Within ML-r2SCAN, a neutral missing Sc atom (VSc) in tetragonal Sc2Pt2As (space group P4/mbm) (Sc-rich) is found to have a formation enthalpy of 3.39 eV.